Estimates from a network trained on simulations for real and hypothetical materials (not simulated directly)

Compound; Space group; Functional; ε(0)
NaY(CO3)F2; Pnma; ML-r2SCAN; 7.4